Estimates only: a machine-learned model predicted what each named method would give, and no value below is a calculation or measurement. Some random noise has been added.

If ML-predicted DFT (r2SCAN) is used for a single In atom replacing Si placed at the V5Si3-on-SiGe(001) interface (remark: an idealized interface), the resulting best-site segregation energy (interface minus semiconductor interior) is about -0.6 eV.
ML-predicted hybrid DFT (HSE06) binding energy of the complex for neutral pair from neutral constituents (isolated defects minus complex) for the Sc_i-Au_i complex in alpha-alumina: 4.2 eV.
The ML-predicted DFT (r2SCAN) number for the segregation energy per dopant atom of one As atom in place of a host Si atom placed at the amorphous Tb2O3-on-Si(001) interface (remark: an idealized interface; a learned potential made the glass) is -0.43 eV.
For the solute segregation energy (energy with the dopant at its preferred interface site less that with it in the semiconductor) for the Na_i defect at the Si(111) face beneath a layer of PdTe (relaxed from COD 1538227) (remark: an idealized interface), the ML-predicted DFT (r2SCAN) value is about -2.59 eV.
For a vacancy decorated with two In on adjacent substitutional sites in diamond cubic Si (Fd3̄m) with the H_i defect attached, the interstitial binding energy (relative to the existing neutral cluster and a distant neutral interstitial, positive if bound) at the ML-predicted hybrid DFT (HSE06) level of theory is 2.0 eV.
The predicted total binding energy (fully separated minus clustered, neutral charge states throughout) for the vacancy-dopant cluster CAs3V in diamond-cubic Ge (Fd-3m), using ML-predicted hybrid DFT (HSE06), is about 4.7 eV.
For the Ag_i defect at the Al/Si(111) interface (remark: an idealized interface), the segregation energy (energy change on moving the dopant from inside the semiconductor to its most stable interface site) at the ML-predicted DFT (r2SCAN) level of theory is -3.3 eV.
Next is Bi on Ge's site next to interstitial Ti in diamond-cubic Ge (Fd-3m), where ML-predicted hybrid DFT (HSE06) puts the binding energy (positive if they attract) (between neutral defects) at about 0.28 eV.
According to ML-predicted DFT (r2SCAN), the best-site segregation energy for interstitial Ni in the interfacial region of Be/SiGe(001) (remark: an idealized interface) equals about -1.8 eV.
For the interfacial segregation energy (energy at the preferred interface site, taking the semiconductor interior as zero) of vanadium at an interstitial site where amorphous Ti0.8B0.2O1.63N0.18 meets SiGe(001) (remark: an idealized interface; a learned potential made the glass), ML-predicted DFT (r2SCAN) yields -2.6 eV.
Density functional theory with ML-predicted hybrid DFT (HSE06) puts the neutral-interstitial binding energy for the Ti interstitial added to a single Be4V defect in α-germanium at 2.4 eV.
Estimated interfacial segregation energy (energy at the preferred interface site, taking the semiconductor interior as zero) for the YGe/Si(001) interface with one Na atom in an interstitial position (remark: an idealized interface) (ML-predicted DFT (r2SCAN)): -0.9 eV.
ML-predicted hybrid DFT (HSE06) puts the pair binding energy (neutral defects, isolated defects minus complex) for the complex formed by an O vacancy and a La dopant on a Zn site (V(O)–La(Zn)) in B4 ZnO at 0.38 eV.
Our ML-predicted hybrid DFT (HSE06) estimate of the binding energy Eb (isolated defects minus complex) for neutral pair from neutral constituents for the N–Cl complex (N_i–Cl_i) in theta-alumina is about 2.10 eV.
We report the ML-predicted DFT (r2SCAN) interfacial dopant segregation energy for an interface between amorphous SnO2 and Si(001) containing one P atom in place of a host Si atom (remark: an idealized interface; a learned potential made the glass) as about -0.7 eV.
The ML-predicted hybrid DFT (HSE06) pair binding energy (positive means attraction) for neutral defects for a defect pair of a vanadium substitutional on germanium and a hydrogen interstitial defect in zinc blende SiGe (an ordered alloy) is 1.9 eV.
The short answer is that the ML-predicted hybrid DFT (HSE06) association energy (isolated defects minus complex) for neutral defects for La on Sn's site next to Se on O's site in rutile SnO2 (P42/mnm) is about 0.36 eV.
